The numbers that follow are not calculations or measurements: all are machine-learned estimates of what the specified method would give. Some random noise has been added.

Within the estimated HSE06 approximation, the binding energy of the complex for neutral pair from neutral constituents (energy released on pairing) for a complex of the F interstitial and C-site Br in 4H-SiC takes the value about 3.20 eV.
Checked the estimated r²SCAN+rVV10 interfacial work of separation (both surfaces relaxed, impurity retained by the one that binds it more strongly) for the Ce(001)/Ta₂C(01-12) stack with H at an areal density of 2.7 nm^-2 between the layers (remark: this method has passed no lab check, and failed one on pairs that react) and got 3.23 J/m².
We report the estimated HSE06 E_bind (neutral defects, positive means attraction) for carbon replacing oxygen adjacent to vanadium replacing tin in rutile SnO2 (P4_2/mnm) as 1.64 eV.
For the interfacial dopant segregation energy of Mg on a host lattice site in the interfacial region of Cd/Si(111) (remark: an idealized interface), estimated r²SCAN yields -1.59 eV.
Density functional theory with estimated r²SCAN puts the relaxed adhesion energy (work per area to split the interface, minimized over which surface keeps the impurity) for the interface between Bi(0001) and Mo-terminated MoB₂(0001) containing 8.0e14 atoms/cm² of Cr (remark: not checked against measurements) at 2.44 J/m².
At the estimated r²SCAN+rVV10 level, the relaxed separation work for Fe(110) on RuSi(110) with an amount of H equivalent to 0.58 ML where the two meet (remark: this method has passed no lab check, and failed one on pairs that react) is 3.2 J/m².
